Compound & Space group & Case & Method & Remark & Result \\
\hline
Sr3Mg3Bi6Rh2 & C2/m & (001) surface & ML-GGA-PBEsol & - & surface energy 0.46 J/m2 \\
SiGe (Ge fraction 0.65625)/SiGe (Ge fraction 0.46875) heterojunction on Ge(110) & - & - & ML-HSE06+SOC & this method failed a lab check & hole barrier from the first layer into the second 0.11 eV \\
PrScO3(100) (Pnma) with a ScGe2(021) (Cmcm) overlayer & - & - & ML-r²SCAN+rVV10 & this method failed a lab check & work of separation 1.26 J/m² \\
BiFr2Br5 & Pnma & - & ML-HSE & - & predicted band gap 3.72 eV \\